Ce$_{3}$Si$_{3}$N$_{6}$O$_{2}$ (I$\bar{4}$3m) was studied in ML-r²SCAN (remark: without LO-TO splitting), where its highest optical phonon frequency at Γ equals 1022 cm⁻¹.

Within ML-r²SCAN, TaMo$_{2}$Si$_{6}$ (C222) is found to have a shear modulus of 167 GPa.

Ti$_{2}$SiSb$_{3}$ (Amm2) was studied in ML-r²SCAN, where its heat of formation equals -0.39 eV per atom.

Within an ML model of the study of adsorption in HSE06 (starting from r2SCAN's structures), a (010) slab of Bi$_{3}$BO$_{6}$ (Cmc2$_{1}$) is found to have an OH adsorption energy (HSE06) of 1.82 eV.

Within ML-HSE, Ba$_{4}$In$_{2}$Te$_{2}$Se$_{5}$ (P4/mbm) is found to have a high-frequency dielectric constant of 6.09.

Within ML-HSE, Mn$_{2}$SO$_{6}$ (P2$_{1}$2$_{1}$2) is found to have a high-frequency dielectric constant of 3.36.

Within ML-r²SCAN, a (001) slab of La$_{2}$Ni$_{4}$AuP$_{3}$ (P$\bar{4}$m2) is found to have a surface formation energy of 1.36 J m⁻².

Sb on Ge's site in In2Ge2O7 (Fd-3m) was studied in ML-HSE (remark: further charges may be stable), where its (+/0) charge transition level above the VBM equals 3.12 eV.